Machine-learning estimates, not calculations

According to ML-HSE06, a nearest-neighbor pair of Ti on the Ga site and substitutional Ge on the Ga sublattice in wurtzite GaN has a binding energy with the Fermi level at the conduction band's bottom of 0.04 eV.